Machine-learning estimates, not calculations

Crystal; Symmetry; Case; Functional; Remark; Result
baddeleyite (ZrO2); -; substitutional sulfur on the oxygen site complexed with substitutional sodium on the zirconium site; ML-predicted HSE06; -; binding energy (positive if they attract) (Fermi level at the conduction band's bottom) 0.63 eV
2H-WS2; -; substitutional titanium on the tungsten site complexed with substitutional nitrogen on the sulfur site; estimated HSE06; shallow levels aren't counted; transition level below conduction band (-2/-3) 0.1 eV
Ag; -; hydrogen–vacancy pair moving on the silver sublattice; ML-estimated r2SCAN; -; migration barrier 0.41 eV
SnO2; P42/mnm; S migration by the interstitial mechanism, rutile, charge 0; ML-r2SCAN; -; migration barrier 0.73 eV